Properties predicted by machine learning for known or invented materials (not first-principles results).

When the (100) surface of In4Li3RbTe8 (P-4) is calculated with ML-r2SCAN+rVV10, the surface energy γ is 0.4 J/m2.

When CoCr8Mo3O32 (P1) is calculated with ML-DFT-r2SCAN, the formation enthalpy is -1.8 eV atom⁻¹.